Estimates for ideal, clean interfaces

crystal & theory & remark & ideal work of separation [J m-2] \\
\hline
NiTe$_{2}$ (0001) [P$\bar{3}$m1] deposited on Bi$_{2}$Ti$_{4}$O$_{11}$ (201) [C2/c] & ML-estimated r²SCAN+rVV10 & this method failed a lab check: work of separation & 0.3 \\
AgInSe$_{2}$ (110) [I$\bar{4}$2d] deposited on Ba$_{3}$SiO$_{5}$ (001) [I4/mcm] & ML-estimated r²SCAN+rVV10 & - & 0.8 \\
MnIr (110) [P4/mmm] deposited on CuBSe$_{2}$ (103) [I$\bar{4}$2d] & ML-estimated r²SCAN+rVV10 & this method failed a lab check: work of separation & 2.1 \\
ZrCoBi (110) [F$\bar{4}$3m] deposited on AlSb (110) [F$\bar{4}$3m] & ML-estimated r²SCAN+rVV10 & - & 2.1 \\
P-3m1 HfTe2(0001) on P4/nmm PbClF(001) & ML-estimated r²SCAN+rVV10 & this method failed a lab check: work of separation & 0.2 \\
FePt (001) [P4/mmm] deposited on TbN (100) [Fm$\bar{3}$m] & ML-estimated r²SCAN+rVV10 & this method failed a lab check: work of separation & 2.7 \\
P63/mcm Y5Si3(10-10) on Pnnm CaCl2(010) & ML-estimated r²SCAN+rVV10 & this method failed a lab check: work of separation & 0.9 \\
TaN (11$\bar{2}$0) (ε-TaN type)–La (111) interface & ML-estimated r²SCAN+rVV10 & this method has passed no lab check, and failed one on pairs that react & 2.8 \\
Fm-3m LaS(100) on P42/nmc HfO2(001) & ML-estimated r²SCAN+rVV10 & this method failed a lab check: work of separation & 1.1 \\
Mo$_{3}$B$_{2}$ (100) [P4/mbm] deposited on Sr$_{2}$In$_{2}$O$_{5}$ (100) [Ima2] & ML-estimated r²SCAN+rVV10 & this method failed a lab check: work of separation & 4.2 \\
Fm-3m LaTe(100) on F-43m ZrCoBi(110) & ML-estimated r²SCAN+rVV10 & this method failed a lab check: work of separation & 1.3 \\
NbTe$_{4}$ (110) [P4/mcc] deposited on Ca$_{3}$PN (100) [Pm$\bar{3}$m] & ML-estimated r²SCAN+rVV10 & this method failed a lab check: work of separation & 1.2 \\